Surrogate-model predictions.

According to ML-DFT (r2SCAN), Ca2La4Tb3InTe14 (P21/m) has an electronic permittivity by r2SCAN of 8.8. According to ML-hybrid DFT (HSE06), Na3VO4·8H2O (P1) has an electronic permittivity of 2.31. According to ML-r2SCAN and r2SCAN+rVV10, In2La4S9 (Pnma) has an electronic permittivity of 7.04. According to ML-DFT (r2SCAN), GaInCdSe2Te2 (C2) has an electronic permittivity by r2SCAN of 7.65. At the ML-r2SCAN and r2SCAN+rVV10 level, SrSeS3 (P21/c) shows an electronic permittivity of 5.62. According to ML-r2SCAN+rVV10 and PBEsol+U, MnCs2As2S6 (P2_1/c) has an electronic permittivity of 5.15. At the ML-r2SCAN+U and HSE06 level, Co7Li8BaBr16F8 (P-3m1) shows an electronic permittivity of 3.16. At the ML-hybrid DFT (HSE06) level, SrC2 (I4/mmm) shows an electronic permittivity of 3.25. At the ML-DFT (r2SCAN) level, PbBaI2F2 (P6_3/m) shows an electronic permittivity by r2SCAN of 4.38. At the ML-r2SCAN+U and HSE06 level, FeK3O4 (Pnma) shows an electronic permittivity of 2.94. At the ML-r2SCAN and HSE06 level, CuAg2F4 (C2/m) shows an electronic permittivity of 2.96. At the ML-DFT (r2SCAN) level, Mg9SiSb2N2 (P-3m1) shows an electronic permittivity by r2SCAN of 12.4.